Estimates, from a fitted model

For each compound: ML-estimated atomic volume [Å³]; ML-estimated bulk modulus B [GPa]; ML-estimated energy of formation [eV/atom]; ML-estimated total thermal conductivity [W/(cm K)]; ML-estimated characteristic Debye temperature [K]
CuF4TeN2O4 is 14.3 15.7 -0.93 0.013 213
Zr₂Fe₁₂As₇ is 13.4 150 -0.37 0.020 370
BaNa₂Br₈ is 33 13.5 -1.40 0.0037 133
Li4MgP2 is 16.9 38.4 -0.81 0.041 549
Ni₂AsCl₂ is 18.1 46.3 -0.68 0.12 240
Si₂Pd is 15.4 139 -0.33 0.29 353
Cu₃Mo₂H₁₂Se₄N₂O₁₀ is 11.9 29.1 -0.82 0.012 266
AgPdO₂F is 12.7 85 -0.59 0.025 226
NdLiZnSb₂ is 25 51 -0.77 0.019 243
AlCrCl6 is 23 17.1 -1.61 0.015 246
K₃Ca₃TmP₄ is 28 35.1 -1.04 0.018 277
TePbSeO₆ is 14.9 47.2 -1.12 0.013 235
RbCe₅C₂Cl₁₀ is 26 36.0 -2.29 0.010 215
Ca₂YClO₆ is 14.0 78 -2.45 0.018 425
Yb₂PtS₄ is 21 81 -1.58 0.022 232
NaSrMo3O8 is 12.1 143 -2.31 0.040 464
MgSnH₂O₅ is 9.6 88 -1.79 0.045 507
AlCu₃ is 12.4 131 -0.18 1.5 334
Zn₂SeBr₂O₃ is 21 24.5 -1.24 0.014 201
RbSbH₂Cl₂O₉ is 14.5 18.2 -0.70 0.010 232
SmFeAsO0.99F0.01 is 16.5 97 -1.95 0.037 315
ScSBr is 25 25.5 -2.12 0.040 240
Cs4NiSn2S7 (C2) is 33 18.7 -1.03 0.0066 153
NdZnF₅ is 12.9 73 -3.61 0.018 334
In₂Mo₁₅S₁₉ is 18.9 65 -0.71 0.023 239
CaCdC2N4 is 13.6 78 -0.41 0.050 347
Fe₀.₉₈Co₀.₀₂Ge₂ is 14.4 130 -0.07 0.049 419
HfCo₂H is 10.9 192 -0.38 0.32 364
C₄H₈AsSKCl₄ is 15.8 9.7 -0.42 0.011 196
BaZnTeO is 25 48.6 -1.87 0.018 212
Sc₀.₈₃Y₀.₁₇PO₄ is 11.3 145 -3.29 0.075 650
Li2MgH8S2O12 is 9.5 35.4 -1.64 0.013 450